{"compound": "GeO2(100) (rutile type)–Au(111) interface", "method": "ML-r²SCAN+rVV10 with HSE06 band edges", "n-type Schottky barrier height [eV]": -0.11}
{"compound": "La3AlO6", "space_group": "C2", "method": "ML-r²SCAN", "remark": "without LO-TO splitting", "top zone-centre optical mode [cm^-1]": 757}
{"compound": "Tl4SiCS6", "space_group": "P-1", "system": "(010) face", "method": "ML-r²SCAN+rVV10", "surface formation energy [J/m2]": 0.24}
{"compound": "Ga2YLaO6", "space_group": "C2/c", "system": "Mg_Y defect, at the chemical potential limit most favorable to the defect", "method": "ML-r²SCAN with HSE06 band edges", "remark": "further charges may be stable", "formation energy with the Fermi level at midgap [eV]": 0.80}